# Output of a DFT surrogate (not first-principles results)

| Formula | Space group | Case | Functional | Remark | Result |
|---|---|---|---|---|---|
| SbGaSeS4 | #23 | - | ML-DFT-PBEsol | - | compression modulus 16.0 GPa |
| a-GaTiTaOx (Ga:Ti:Ta = 47:27:26) | - | - | ML-r2SCAN with HSE06's shift | a learned potential made the glass; this method failed a lab check | estimated Tauc gap 4.44 eV |
| In2S3 | P-1 | N on S's site | ML-DD-RSH-CAM | further charges may be stable | acceptor ionization energy (-/0) 1.00 eV |
| TiO2-terminated SrTiO3(001) covered by CuAu(101) | - | - | ML-r2SCAN+rVV10 with HSE06 band edges | - | Schottky barrier Φ_n 0.42 eV |
| Mg2SeO (120) | #33 | - | ML-DFT-r2SCAN | - | IP 5.60 eV |
| ML Sb2Te3/Pd(110) interface | - | - | ML-r2SCAN+rVV10 with HSE06 band edges | this method failed a lab check | Schottky barrier Φ_n 0.07 eV |
| Ba3As14 | #14 | - | ML-DFT-r2SCAN | - | G 11.7 GPa |
| Cd0.75Mg0.25Te/In0.75Al0.25As0.125Sb0.875 on In0.8125Ga0.1875Sb(001) | - | - | ML-HSE06+SOC | this method failed a lab check | E_v(Cd0.75Mg0.25Te) - E_v(In0.75Al0.25As0.125Sb0.875) -0.76 eV |